Neural-network predictions for possibly hypothetical materials (not simulated directly).

According to ML-r2SCAN meta-GGA, the CoSi2–β-Ga2O3(-201) interface has an interface energy of -0.14 J m-2.